## CrSn(BO3)2 (space group P-1, No. 2)
ML-r²SCAN+U shifted to the HSE06 gap results
onset of direct absorption at 10 per μm: 5.4 eV

## AuGaSe2 (space group P63/mmc, No. 194)
ML-r²SCAN shifted to the HSE06 gap results
onset of direct absorption at 10 per μm: 2.5 eV

## Zn3GaY6PO12 (space group R3m)
ML-r²SCAN shifted to the HSE06 gap results
onset of direct absorption at 10 per μm: 4.1 eV

## RbK2LaF6 (space group R3, No. 146)
ML-r²SCAN shifted to the HSE06 gap results
onset of direct absorption at 10 per μm: 9.2 eV

## AgCuFeCrO4 (space group Pmm2, No. 25)
ML-r²SCAN+U shifted to the HSE06 gap results
onset of direct absorption at 10 per μm: 2.7 eV

## monazite-type SrSeO4
ML-r²SCAN shifted to the HSE06 gap results
onset of direct absorption at 10 per μm: 7.1 eV

## Rb2KI3 (space group Immm)
ML-r²SCAN+rVV10 shifted to the HSE06 gap results
onset of direct absorption at 10 per μm: 5.7 eV

## ScAlF6 (space group Imma, No. 74)
ML-r²SCAN shifted to the HSE06 gap results
onset of direct absorption at 10 per μm: 9.6 eV

## C13F21VO2 (space group P-1)
ML-r²SCAN+rVV10 shifted to the HSE06 gap results
onset of direct absorption at 10 per μm: 4.9 eV

## Cs(O2)F2 (space group Pm, No. 6)
ML-r²SCAN+rVV10 shifted to the HSE06 gap results
onset of direct absorption at 10 per μm: 2.8 eV

## SrMnGeO5 (space group P-3m1, No. 164)
ML-r²SCAN+U shifted to the HSE06 gap results
onset of direct absorption at 10 per μm: 4.0 eV

## K2MnAuBr6 (space group I4/mmm, No. 139)
ML-r²SCAN+U+rVV10 shifted to the HSE06 gap results
onset of direct absorption at 10 per μm: 0.9 eV

## LiBa3TaO6 (space group R-3c, No. 167)
ML-r²SCAN shifted to the HSE06 gap results
onset of direct absorption at 10 per μm: 5.6 eV

## AgInGeSe4 (space group I-4, No. 82)
ML-r²SCAN+rVV10 shifted to the HSE06 gap results
onset of direct absorption at 10 per μm: 2.7 eV

## Pa2I8Cl (space group P2/m, No. 10)
ML-r²SCAN+rVV10 shifted to the HSE06 gap results
onset of direct absorption at 10 per μm: 2.8 eV

## Ca3Se2S (space group P-3m1, No. 164)
ML-r²SCAN+rVV10 shifted to the HSE06 gap results
onset of direct absorption at 10 per μm: 4.1 eV

## K2TlYO4 (space group P2/m, No. 10)
ML-r²SCAN shifted to the HSE06 gap results
onset of direct absorption at 10 per μm: 3.8 eV

## AgSnBr3 (space group C2/m)
ML-r²SCAN+rVV10 shifted to the HSE06 gap results
onset of direct absorption at 10 per μm: 3.5 eV

## Ag2Hf2O5 (space group P1, No. 1)
ML-r²SCAN shifted to the HSE06 gap results
onset of direct absorption at 10 per μm: 4.4 eV

## TiWF6 (space group I4/mmm, No. 139)
ML-r²SCAN shifted to the HSE06 gap results
onset of direct absorption at 10 per μm: 2.7 eV

## CaNiCoF6 (space group P-31c, No. 163)
ML-r²SCAN+U shifted to the HSE06 gap results
onset of direct absorption at 10 per μm: 7.8 eV

## Zn2HfTiN4 (space group P2/m)
ML-r²SCAN shifted to the HSE06 gap results
onset of direct absorption at 10 per μm: 2.7 eV

## C25H20Cl4O8S4Ni (space group I-4, No. 82)
ML-r²SCAN+rVV10 shifted to the HSE06 gap results
onset of direct absorption at 10 per μm: 4.5 eV

## KTl3Br4 (space group Cmmm, No. 65)
ML-r²SCAN+rVV10 shifted to the HSE06 gap results
onset of direct absorption at 10 per μm: 4.0 eV